Estimated by a model fitted to DFT

Crystal; Theory; Remark; Interface separation energy [J/m2]
Pb(111) on Zr-ended ZrB2(0001) (aluminium diboride structure); ML-estimated r2SCAN+rVV10; this method has passed no lab check, and failed one on pairs that react; 2.59